Compound; Symmetry; System; Functional; Remark; Result
MgTiWO6; #102; neutral O vacancy defect (VO), O-rich limit; ML-r2SCAN+U; -; defect formation energy 5.09 eV
In0.375Al0.1875Ga0.4375As/Zn0.875Mg0.125Te on InAs(110); -; -; ML-HSE06+SOC; this method failed a lab check; hole barrier from the first layer into the second 0.25 eV